Estimates for ideal, clean interfaces

Formula  Method  Remark  Result
orthorhombic Ag3Sn (001) on top of monoclinic Hf2Te (001)  estimated r²SCAN+rVV10  -  work of separation (WoS) 1.16 J m⁻²
hexagonal Sc5Si3 (0001) on top of rhombohedral Ti5Al2C3 (0001)  estimated r²SCAN+rVV10  -  work of separation (WoS) 3.51 J m⁻²
cubic Ca3BiN (110) on top of cubic Ca3SnO (110)  estimated r²SCAN+rVV10  -  work of separation (WoS) 2.24 J m⁻²
hexagonal Ti2InN (0001) on top of rhombohedral LaCuO2 (11-20)  estimated r²SCAN+rVV10  this method failed a lab check: work of separation  work of separation (WoS) 2.13 J m⁻²
C15 YPt2 (111) on top of rhombohedral Al2O3 (0001)  estimated r²SCAN+rVV10  this method failed a lab check: work of separation  work of separation (WoS) 2.74 J m⁻²
bcc Li (111) on top of cubic YSe (100)  estimated r²SCAN+rVV10  -  work of separation (WoS) 0.71 J m⁻²
Pm-3n Cr3Si(110) on P4/mcc TaTe4(100)  estimated r²SCAN+rVV10  -  work of separation (WoS) 2.75 J m⁻²
orthorhombic Rb2ZnCl4 (010) on top of rhombohedral RbYS2 (10-14)  estimated r²SCAN+rVV10  -  work of separation (WoS) 0.33 J m⁻²
bcc V (100) on top of orthorhombic SrSn (111)  estimated r²SCAN+rVV10  -  work of separation (WoS) 2.04 J m⁻²
tetragonal CrO2 (101) on top of hexagonal Be (10-10)  estimated r²SCAN+rVV10  -  work of separation (WoS) 3.08 J m⁻²
Y (0001) in contact with rutile-type TiO2 (110)  estimated r²SCAN+rVV10  this method failed a lab check: a work of adhesion's change between two substrates  interfacial cleavage energy 3.65 J m⁻²
cubic LaNi2 (100) on top of orthorhombic PtGe2 (010)  estimated r²SCAN+rVV10  -  work of separation (WoS) 2.76 J m⁻²
hexagonal Zr (10-11) on top of tetragonal PrOI (001)  estimated r²SCAN+rVV10  this method failed a lab check: work of separation  work of separation (WoS) 0.72 J m⁻²
trirutile MgSb2O6 (100) on top of rock-salt NaH (100)  estimated r²SCAN+rVV10  -  work of separation (WoS) 0.58 J m⁻²
cubic TbHg (111) on top of bcc V (110)  estimated r²SCAN+rVV10  -  work of separation (WoS) 3.05 J m⁻²
Pbam Ti9Se2(010) on P63/m Nb3S4(11-20)  estimated r²SCAN+rVV10  -  work of separation (WoS) 1.63 J m⁻²
monoclinic Ni3Sn4 (001) on top of cubic ZnAl2O4 (100)  estimated r²SCAN+rVV10  this method failed a lab check: work of separation  work of separation (WoS) 1.5 J m⁻²
F-43m BAs(111)A on P63/mmc Sc2O2S(0001)  estimated r²SCAN+rVV10  -  work of separation (WoS) 1.78 J m⁻²
hexagonal LiO (10-10) on top of orthorhombic GeAsSe (001)  estimated r²SCAN+rVV10  -  work of separation (WoS) 0.23 J m⁻²
L12 Ni3Si (111) on top of fcc Al (111)  estimated r²SCAN+rVV10  -  work of separation (WoS) 3.47 J m⁻²
cubic MgAu (111) on top of α-Mg3Sb2 (10-11)  estimated r²SCAN+rVV10  this method failed a lab check: work of separation  work of separation (WoS) 1.23 J m⁻²
monoclinic Cu2SiS3 (010) on top of orthorhombic Ba3P4 (100)  estimated r²SCAN+rVV10  -  work of separation (WoS) 1.18 J m⁻²
hexagonal Nb2AlC (0001) on top of trigonal BaMg2Sb2 (0001)  estimated r²SCAN+rVV10  this method failed a lab check: work of separation  work of separation (WoS) 2.22 J m⁻²
tetragonal InBi (001) on top of tetragonal HfH2 (112)  estimated r²SCAN+rVV10  -  work of separation (WoS) 1.12 J m⁻²